Machine-learning estimates, not calculations

formula  symmetry  case  functional  result
GaSb (gallium antimonide)  -  S–Si defect pair (S_Sb–Si_Sb)  ML-DFT-HSE06  binding energy (positive if they attract) (Fermi level at the valence band's top) 0.19 eV
CoSi2  Fm-3m  H migration by the vacancy mechanism, fluorite-type, on Si's site, paired with a vacancy of Si  ML-DFT-r2SCAN  migration barrier 1.24 eV